Note: every value here is a machine-learned estimate of the named method's result; none was calculated or measured. Some random noise has been added.

The estimated HSE06 number for the binding energy Eb (neutral defects, energy released on pairing) of Ca on Ge's site next to Sb on Si's site in zinc-blende SiGe (F-43m, an ordered alloy) is about 1.5 eV.
The estimated r2SCAN+rVV10 functional places the relaxed work of separation (impurity left on the energetically preferred surface) for Sn(100) on Mo-terminated SrMoO₃(001) (cubic perovskite structure) with hydrogen impurities at 3.2e14 cm⁻² trapped beneath the film (remark: this method has passed no lab check, and failed one on pairs that react) at 0.9 J/m^2.
As for a vacancy of Si next to interstitial Cu in diamond cubic Si (Fd-3m), the E_bind for neutral defects (positive = bound) with estimated HSE06 comes out at about 3.51 eV.
For the As-Sc pair (As_O–Sc_In) in cubic In2O3, the Eb (neutral pair from neutral constituents, energy released on pairing) expected from estimated HSE06 is -0.4 eV.
As for Ba on Ge's site next to Hf on Ge's site in zinc-blende SiGe (F-43m, an ordered alloy), the binding energy Eb for neutral pair from neutral constituents (> 0 is attractive) with estimated HSE06 comes out at 0.84 eV.
[estimated r²SCAN] The segregation energy (energy change on moving the dopant from inside the semiconductor to its most stable interface site) for the TaCr₂ (relaxed from COD 1527318)/Si(111) interface with a substitutional tellurium atom (remark: an idealized interface) is -1.7 eV.
For aluminum on a host lattice site located at the Ge(001)/a-Al₂Si₂O₇ boundary (remark: an idealized interface; a learned potential made the glass), the bulk-to-interface segregation energy expected from estimated r²SCAN is -3.4 eV.
If you need the binding energy (positive if they attract) (between neutral defects) for a complex of Cr at an interstitial site and As replacing Ge in zincblende SiGe (chemically ordered alloy), estimated HSE06 gives 0.37 eV.
The estimated r²SCAN impurity-modified work of separation for an interface holding 8.4e14 atoms/cm² of hydrogen between Nb(110) and Al₂O₃(112̄0) (corundum structure) (remark: not checked against measurements) is about 1.32 J/m^2.
The estimated r²SCAN relaxed work of separation (cost per unit area of detaching the film, with the impurity on the more favourable face) for an interface holding nitrogen at a dose of 4.6e14 cm^-2 between Cd(0001) and ReB₂(101̄0) (rhenium diboride structure) (remark: not checked against measurements) is about 1.30 J/m^2.
The work of adhesion (energy per area to part the interface into relaxed surfaces, leaving the impurity where the energy is lower) obtained with estimated r2SCAN+rVV10 for a layer of Pt(001) on a substrate of ZnO(101̄0) (wurtzite structure) with fluorine impurities at 9.5e14 cm⁻² sandwiched between them (remark: this method failed a lab check: a work of adhesion's change between two substrates) is 1.28 J/m^2.
In this work, the binding energy (positive if they attract) (between neutral defects) for the Cd-Fe pair (Cd_{Si}–Fe_{Ge}) in zincblende SiGe (F-43m, #216, ordered alloy) at the estimated HSE06 level is about 0.60 eV.
In the estimated HSE06 description of a vanadium dopant on a Sn site complexed with a missing Sn atom in rutile tin dioxide, the complex binding energy for neutral defects (isolated defects minus complex) is 3.4 eV.
Estimated r²SCAN interface segregation energy (lowest-energy interface site minus semiconductor bulk site) for an interstitial oxygen atom at the interface of Si(111) with an overlayer of NbPt₂ (remark: an idealized interface): about -0.5 eV.
Estimated r²SCAN puts the film-substrate work of separation (including relaxation, with the impurity remaining on the surface where it is more stable) for Cd(0001) bonded to B-terminated HfB₂(0001) (aluminium diboride structure) with a sheet density of 1.2e15 oxygen atoms per cm² in between (remark: not checked against measurements) at 0.36 J/m^2.
The estimated HSE06 data give the binding energy (positive if they attract) (between neutral defects) for a defect pair of a substitutional Hf impurity at the Sn site and a Mn interstitial in α-SnO as -0.29 eV.
Result for an oxygen–palladium defect pair (O_i–Pd_Si) in orthorhombic N2 O1 Si2 (Cmc21), estimated HSE06 level, association energy (energy cost of separating the pair) for neutral pair from neutral constituents: about 2.4 eV.
